Pt2Ge on CdSe(0001) / ML-DFT-r2SCAN / specific interfacial energy: 0.8 J/m2
RhGe/diamond (100) Schottky contact / ML-DFT-r2SCAN / specific interfacial energy: 4.2 J/m2
Lu3Si5 on AlSb(110) / ML-DFT-r2SCAN / specific interfacial energy: 0.4 J/m2
CaBi₂/GaN (0001) Schottky contact / ML-DFT-r2SCAN / specific interfacial energy: 0.8 J/m2
HfPt3 on CdSe(10-10) / ML-DFT-r2SCAN / specific interfacial energy: 1.2 J/m2
Er₃Si₅/N-terminated diamond (111) Schottky contact / ML-DFT-r2SCAN / specific interfacial energy: 3.3 J/m2
CoAl/InGaAs₂ (001) Schottky contact / ML-DFT-r2SCAN / specific interfacial energy: 1.4 J/m2
TiPt₈/O-terminated diamond (100) Schottky contact / ML-DFT-r2SCAN / specific interfacial energy: -1.2 J/m2
FeNi/In₂AsP (001) Schottky contact / ML-DFT-r2SCAN / specific interfacial energy: 1.4 J/m2
α-FeSi₂/6H-SiC (0001̄) Schottky contact / ML-DFT-r2SCAN / specific interfacial energy: 1.5 J/m2
PdSn₃/InGaP₂ (001) Schottky contact / ML-DFT-r2SCAN / specific interfacial energy: 0.6 J/m2
ZrAl₃/c-BN (110) Schottky contact / ML-DFT-r2SCAN / specific interfacial energy: 3.3 J/m2